ML-r2SCAN with HSE06 band edges gives antisite mercury on the copper sublattice in Cu₂HgGeS₄ (Pmn2₁, No. 31) (remark: further charges may be stable) a (+/0) level relative to the valence band maximum of 1.17 eV.